Learned estimates of DFT results for materials that may not exist

Crystal & Symmetry & Method & Long-wavelength index of refraction \\
\hline
NaLi6NbO6 & Cm & ML-r²SCAN shifted to the HSE06 gap & 1.81 \\
Ag2S6Sc2Zr & C2/m & ML-r²SCAN+rVV10 shifted to the HSE06 gap & 2.72 \\
BaLaAgSe3 & Pnma & ML-r²SCAN+rVV10 shifted to the HSE06 gap & 2.55 \\
C12H12Si6O2 & P21/c & ML-r²SCAN+rVV10 shifted to the HSE06 gap & 1.86 \\
SrZnF4 & I4/mcm & ML-r²SCAN shifted to the HSE06 gap & 1.451 \\
H6Li2RbRh & Fm-3m & ML-r²SCAN shifted to the HSE06 gap & 1.87 \\
C6H3N3O2S & P21/c & ML-r²SCAN+rVV10 shifted to the HSE06 gap & 1.93 \\
CaCl8Rb6 & Fm-3m & ML-r²SCAN+rVV10 shifted to the HSE06 gap & 1.532 \\
FeTeGe2O6 & C2/c & ML-r²SCAN shifted to the HSE06 gap & 1.98 \\
Sr17B7SBr7O27 & P321 & ML-r²SCAN shifted to the HSE06 gap with spin–orbit coupling & 1.71 \\
GeKLa2MgS7Tl & R3 & ML-r²SCAN shifted to the HSE06 gap & 2.39 \\
N2NaRe & P63/mmc & ML-r²SCAN shifted to the HSE06 gap & 3.16 \\